Machine-learning estimates, not calculations

Calculations on Pnma Sr2Ge(100)/Cmcm MgTi2O5(110) with ML-r2SCAN+rVV10 yield a work of separation of 1.3 J/m². With ML-r2SCAN+rVV10, we obtain for Pm-3m PbTiO3(100) on F-43m CuCl(110) a work of separation of 0.4 J/m². Calculations on R-3 Pd20Te7(11-20)/R-3m Bi(0001) with ML-r2SCAN+rVV10 yield a work of separation of 1.1 J/m². With ML-r2SCAN+rVV10, we obtain for P63/mmc Dy(10-10) on Im-3m Na(110) a work of separation of 0.9 J/m². With ML-r2SCAN+rVV10, we obtain for Fm-3m AcH2(110)/Fm-3m YSe(100) a work of separation of 1.2 J/m². Calculations on R-3 CaPdF6(01-12) on Fm-3m Rb2Se(111) with ML-r2SCAN+rVV10 yield a work of separation of 0.9 J/m². With ML-r2SCAN+rVV10, we obtain for Fm-3m YN(100)/Pnnm RuSb2(101) a work of separation of 1.3 J/m². Calculations on P6/mmm NdGa2(0001)/P-3m1 MgO2H2(0001) with ML-r2SCAN+rVV10 (remark: this method failed a lab check: work of separation) yield a work of separation of 0.9 J/m². With ML-r2SCAN+rVV10, we obtain for Pm-3m Po(100)/Fm-3m CaF2(110) (remark: this method failed a lab check: work of separation) a work of separation of 0.2 J/m². With ML-r2SCAN+rVV10, we obtain for P4/nmm ZrSiS(001) on P-3m1 Hf2N2S(01-11) (remark: this method failed a lab check: work of separation) a work of separation of 1 J/m². Calculations on Fm-3m Li2O(111)/I-42m Cu2CdSnTe4(103) with ML-r2SCAN+rVV10 yield a work of separation of 0.3 J/m². With ML-r2SCAN+rVV10, we obtain for Fm-3m LaBi(100)/P4_12_12 SiO2(100) (remark: this method failed a lab check: work of separation) a work of separation of 1.8 J/m². With ML-r2SCAN+rVV10, we obtain for Pm-3m PrHg(100)/I-43d Cu15Si4(110) a work of separation of 2.9 J/m². Calculations on I41/amd TbAsO4(100) on Fm-3m Rb2SnCl6(111) with ML-r2SCAN+rVV10 yield a work of separation of 0.5 J/m². Calculations on I4/mcm W5Si3(101)/P4/mbm Ta3B2(100) with ML-r2SCAN+rVV10 yield a work of separation of 5.1 J/m². With ML-r2SCAN+rVV10, we obtain for Fm-3m RbF(100)/Imma Zn2SnO4(001) [spinel (100)] a work of separation of 0.7 J/m².